Approximate values from a learned model for real and hypothetical materials (not calculations)

We ran ML-r2SCAN+rVV10 on a-Hf₀.₅Zr₀.₃₂Nb₀.₁₈O₂.₀₉ (remark: a learned potential made the glass) and found that its Young's modulus is 133 GPa. When a-Se₀.₆Ga₀.₂₃Ge₀.₁Te₀.₀₇ is calculated with ML-r2SCAN+rVV10 (remark: a learned potential made the glass), the Young's modulus is 24.0 GPa. We ran ML-r2SCAN+rVV10 on a-Te₀.₄₃Si₀.₂₉Al₀.₂Zr₀.₀₈O₁.₉ (remark: a learned potential made the glass) and found that its Young's modulus is 59 GPa. When amorphous B35P28Al23Li14 oxide is calculated with ML-r2SCAN+rVV10 (remark: a learned potential made the glass), the Young's modulus is 54 GPa. When Fe₀.₄₉Co₀.₂₄Hf₀.₁₇Ta₀.₁ amorphous alloy is calculated with ML-r²SCAN (remark: a learned potential made the glass; the modulus is about 15% above a fully relaxed glass's), the Young's modulus is 138 GPa. We ran ML-r2SCAN+rVV10 on a-P₀.₅₂H₀.₃₂O₀.₁₆ (1.844 g/cm3) (remark: a learned potential made the glass) and found that its Young's modulus is 33.7 GPa. When amorphous Sb47Zn38Si15 oxide is calculated with ML-r2SCAN+rVV10 (remark: a learned potential made the glass), the Young's modulus is 87 GPa. When amorphous zirconium aluminum oxynitride (Zr₀.₇₃Al₀.₂₇O₁.₁₅₆N₀.₄₇₂) is calculated with ML-r2SCAN+rVV10 (remark: a learned potential made the glass), the Young's modulus is 150 GPa. We ran ML-r2SCAN+rVV10 on amorphous Ta42Te39Zn19 oxide (remark: a learned potential made the glass) and found that its Young's modulus is 68 GPa. When a-B₀.₄₈Sc₀.₃₄Hf₀.₁₈O₁.₅₉ is calculated with ML-r2SCAN+rVV10 (remark: a learned potential made the glass), the Young's modulus is 98 GPa. We ran ML-r2SCAN+rVV10 on amorphous Si65Li35 oxide (remark: a learned potential made the glass) and found that its Young's modulus is 66 GPa. We ran ML-r²SCAN on melt-quenched amorphous iron-zinc-phosphorus (64 at.% Fe, 17 at.% Zn and 19 at.% P) (remark: a learned potential made the glass; the modulus is about 15% above a fully relaxed glass's) and found that its Young's modulus is 129 GPa. When amorphous zirconium hafnium oxynitride (Zr₀.₉₃Hf₀.₀₇O₁.₃₈₁N₀.₄₁₃) is calculated with ML-r2SCAN+rVV10 (remark: a learned potential made the glass), the Young's modulus is 148 GPa. We ran ML-r2SCAN+rVV10 on a-As₀.₄Te₀.₃₉Sb₀.₂₁ (remark: a learned potential made the glass) and found that its Young's modulus is 23.0 GPa. We ran ML-r2SCAN+rVV10 on a-Ti₀.₅Pb₀.₃Te₀.₂O₁.₇ (remark: a learned potential made the glass) and found that its Young's modulus is 57 GPa. When amorphous Si62Hf25B13 oxynitride with 48% N is calculated with ML-r2SCAN+rVV10 (remark: a learned potential made the glass), the Young's modulus is 134 GPa. When a-Al₀.₇₇Si₀.₁₄Ca₀.₀₉O₁.₅₃ is calculated with ML-r2SCAN+rVV10 (remark: a learned potential made the glass), the Young's modulus is 127 GPa. When a-Hf₀.₆₇Ge₀.₂₈Ca₀.₀₅O₁.₉₅ is calculated with ML-r2SCAN+rVV10 (remark: a learned potential made the glass), the Young's modulus is 120 GPa. We ran ML-r2SCAN+rVV10 on amorphous Co68Ta32 oxide (remark: a learned potential made the glass) and found that its Young's modulus is 98 GPa. When amorphous hafnium lutetium oxynitride (Hf₀.₉₅Lu₀.₀₅O₁.₇₂N₀.₁₇) is calculated with ML-r2SCAN+rVV10 (remark: a learned potential made the glass), the Young's modulus is 154 GPa. We ran ML-r²SCAN on Co₀.₈₇Zr₀.₀₇Ni₀.₀₆ amorphous alloy (remark: a learned potential made the glass; the modulus is about 15% above a fully relaxed glass's) and found that its Young's modulus is 151 GPa. When a-Te₀.₃₉Ge₀.₃₄S₀.₁₅Se₀.₁₂ is calculated with ML-r2SCAN+rVV10 (remark: a learned potential made the glass), the Young's modulus is 21.2 GPa. We ran ML-r²SCAN on amorphous Nb67Al26Ta7 (remark: a learned potential made the glass; the modulus is about 15% above a fully relaxed glass's) and found that its Young's modulus is 134 GPa. We ran ML-r²SCAN on Ca₀.₆₇Ti₀.₁₉Mo₀.₁W₀.₀₄ amorphous alloy (remark: a learned potential made the glass; the modulus is about 15% above a fully relaxed glass's) and found that its Young's modulus is 22.3 GPa. When a-Sn₀.₈₁Ga₀.₀₉Ge₀.₀₆Sr₀.₀₄O₁.₉₂ is calculated with ML-r2SCAN+rVV10 (remark: a learned potential made the glass), the Young's modulus is 121 GPa. When a-Hf₀.₆₈Nb₀.₁₇Zr₀.₀₈W₀.₀₇O₂.₁₆ is calculated with ML-r2SCAN+rVV10 (remark: a learned potential made the glass), the Young's modulus is 122 GPa. We ran ML-r2SCAN+rVV10 on amorphous tantalum silicon oxynitride (Ta₀.₇₈Si₀.₂₂O₁.₉₈₄N₀.₂₇₁) (remark: a learned potential made the glass) and found that its Young's modulus is 97 GPa. When amorphous Hf53Bi39Mo8 oxynitride with 26% N is calculated with ML-r2SCAN+rVV10 (remark: a learned potential made the glass), the Young's modulus is 100 GPa. When amorphous Al53B20Mo13N14 is calculated with ML-r²SCAN (remark: a learned potential made the glass; the modulus is about 15% above a fully relaxed glass's), the Young's modulus is 153 GPa. We ran ML-r2SCAN+rVV10 on amorphous O52Si31Nb17 at 3.056 g/cm³ (remark: a learned potential made the glass) and found that its Young's modulus is 185 GPa. We ran ML-r2SCAN+rVV10 on amorphous La70Hf25Pb5 oxide (remark: a learned potential made the glass) and found that its Young's modulus is 87 GPa. When a-S₀.₄₄B₀.₄₁Te₀.₁₅ is calculated with ML-r2SCAN+rVV10 (remark: a learned potential made the glass), the Young's modulus is 29.6 GPa.